Predictions of a model fitted to DFT for known or invented materials

Compound & Symmetry & Case & Method & Result \\
\hline
Pd8Ge2Sb & C2/m & (51-1) surface & an ML model of the study of adsorption in HSE06 (starting from r2SCAN+rVV10's structures) & E$_{ads}$ of CO (HSE06) -1.48 eV \\
FeCd11As24 & C222 & (001) surface & ML-RPBE & RPBE adsorption energy of CH 1.99 eV \\
Mg2GeSiP4 & I-42m & (100) surface & an ML model of the study of adsorption in HSE06+D4 (starting from r2SCAN's structures) & ΔE$_{ads}$(CO) at the HSE06-D4 level -0.78 eV \\
Pt$_2$Ba$_3$Sb & P2$_1$ & (100)-oriented surface & ML-r2SCAN & hydrogen adsorption energy calculated with the r²SCAN functional -0.55 eV \\
Sr$_2$LaFe$_2$GaSe$_8$ & Pm & (001)-oriented surface & an ML model of the study of adsorption in HSE06+D4 (starting from r2SCAN's structures) & ΔE$_{ads}$(OH) at the HSE06-D4 level 0.21 eV \\
YSnHf & Cmcm & (010)-oriented surface & ML-RPBE & RPBE adsorption energy of OH -1.43 eV \\
Y$_4$Ge$_3$ & I$\bar{4}$3d & (100)-oriented surface & ML-RPBE & RPBE adsorption energy of OH -2.27 eV \\
Ho5Pt4 & Pnma & (001) surface & an ML model of the study of adsorption in HSE06+D4 (starting from r2SCAN's structures) & ΔE$_{ads}$(OH) at the HSE06-D4 level -2.58 eV \\
Sc2YAs3 & P-3m1 & (10-12) surface & ML-BEEF-vdW, on RPBE's structures & BEEF-vdW-computed energy of adsorption for CO -0.54 eV \\
InSi20Ni2Ag4Ge6 & P-3m1 & (01-11) surface & an ML model of the study of adsorption in HSE06+D4 (starting from r2SCAN's structures) & HSE06+D4 adsorption energy of hydrogen -0.84 eV \\
LiCoBr$_3$ & Pm$\bar{3}$m & (100)-oriented surface & an ML model of the study of adsorption in HSE06 (starting from r2SCAN's structures) & HSE06-calculated oxygen adsorption energy ΔE_O 2.67 eV \\
CaPt3Ga6 & P21/m & (010) surface & ML-RPBE & RPBE adsorption energy of CH$_3$ 0.75 eV \\
Sc$_3$TiN$_4$ & R$\bar{3}$m & (0001)-oriented surface & ML-BEEF-vdW, on RPBE's structures & energy of adsorption E$_{ad}$ of hydrogen at the BEEF-vdW level -0.90 eV \\
BaIn & Pm$\bar{3}$m & (111)-oriented surface & an ML model of the study of adsorption in HSE06+D4 (starting from r2SCAN's structures) & HSE06+D4 adsorption energy of carbon 3.76 eV \\
Ba$_2$SrWO$_6$ & Fm$\bar{3}$m & (111)-oriented surface & ML-r2SCAN & chlorine adsorption energy calculated with the r²SCAN functional -1.36 eV \\
Pt$_5$GeAs & P4/mmm & (001)-oriented surface & ML-RPBE & adsorption energy of atomic oxygen at the GGA-RPBE level 1.39 eV \\
Cu$_5$NbC$_6$ & P$\bar{3}$m1 & (10$\bar{1}$4)-oriented surface & ML-RPBE & adsorption energy of atomic hydrogen at the GGA-RPBE level -0.42 eV \\
InYO2(O2) & Cm & (010) surface & an ML model of the study of adsorption in HSE06+D4 (starting from r2SCAN's structures) & HSE06+D4 adsorption energy of fluorine -0.03 eV \\
CuP$_4$N$_7$ & Pmn2$_1$ & (110)-oriented surface & an ML model of the study of adsorption in HSE06+D4 (starting from r2SCAN+rVV10's structures) & HSE06+D4 adsorption energy of sulfur -0.45 eV \\
copper(II) diphosphate (Cu$_2$P$_2$O$_7$) & Fdd2 & (110)-oriented surface & ML-r2SCAN & chlorine adsorption energy calculated with the r²SCAN functional 0.50 eV \\
iridium (Ir) & Im$\bar{3}$m & (100)-oriented surface & ML-RPBE & adsorption energy of atomic oxygen at the GGA-RPBE level 0.68 eV \\
ScHf$_8$TiSb$_{12}$ & Cm & (20$\bar{1}$)-oriented surface & ML-RPBE & adsorption energy of atomic hydrogen at the GGA-RPBE level -0.12 eV \\
AuV2O6 & C2/c & (11-1) surface & an ML model of the study of adsorption in HSE06+D4 (starting from r2SCAN's structures) & HSE06+D4 adsorption energy of hydrogen -1.32 eV \\
Sc13TaGe7Se7 & R3 & (10-10) surface & ML-RPBE & adsorption energy of atomic hydrogen at the GGA-RPBE level -0.27 eV \\
Ti$_3$Fe$_2$Cu$_4$Ni$_3$ & Pmmn & (021)-oriented surface & ML-r2SCAN & nitrogen adsorption energy calculated with the r²SCAN functional -1.72 eV \\
Ga$_2$InAs$_3$ & Pmn2$_1$ & (110)-oriented surface & ML-r2SCAN & oxygen adsorption energy calculated with the r²SCAN functional 0.98 eV \\
ZrMnFe & Amm2 & (010) surface & ML-RPBE & adsorption energy of atomic hydrogen at the GGA-RPBE level -0.84 eV \\
MgPd$_2$Cu$_3$ & Fd$\bar{3}$m & (100)-oriented surface & an ML model of the study of adsorption in HSE06+D4 (starting from r2SCAN+rVV10's structures) & ΔE$_{ads}$(CO) at the HSE06-D4 level -1.41 eV \\
OZnCo$_4$ & F$\bar{4}$3m & (111)-oriented surface & ML-r2SCAN & E$_{ads}$ of OOH (r2SCAN) 3.13 eV \\
ScHf$_2$Zr$_3$N$_6$ & C2/m & (001)-oriented surface & ML-RPBE & adsorption energy of atomic nitrogen at the GGA-RPBE level 0.01 eV \\
N$_2$Co$_3$Si & Cmmm & (010)-oriented surface & an ML model of the study of adsorption in HSE06+D4 (starting from r2SCAN's structures) & HSE06+D4 adsorption energy of hydrogen -0.43 eV \\
Ge2Sb2Te5 & P-3m1 & (0001) surface & an ML model of the study of adsorption in HSE06 (starting from r2SCAN+rVV10's structures) & HSE06-calculated sulfur adsorption energy ΔE_S 1.10 eV \\